Values estimated by a neural network for possibly hypothetical materials:

According to ML-r2SCAN+rVV10 with HSE06 band edges, a B1 LaBi (100)/cubic PbSe (110) Schottky contact (remark: this method failed a lab check) has a Φ_Bp of 0.63 eV.

According to ML-r2SCAN+rVV10 with HSE06 band edges, Fm-3m Pd(111) on P42/mnm MgTa2O6(101) (remark: this method failed a lab check) has a Φ_Bp of 2.88 eV.